Machine-learning estimates, not calculations

Mo₂C(111)/AlN(101̄0) junction by estimated r2SCAN+rVV10 (remark: this method failed a lab check: work of separation) => work of separation 2.44 J/m2